- orthorhombic Y6Ir2Ge (Immm, no. 71): ML-r2SCAN maximum ρλ over the transport axes 55 ×10⁻¹⁶ Ω m²
- ThSiSe4 (I41/acd): ML-r2SCAN E_coh per atom 4.72 eV atom⁻¹
- Sr2Ir4SnCu3 (P-4m2): ML-r2SCAN energy of the lowest plasmon mode 12.8 eV
- tetragonal Rb4SiTe4 (P42/nmc, no. 137): ML-r2SCAN+rVV10 shifted to the HSE06 gap α_dir(589 nm) 0.0 per μm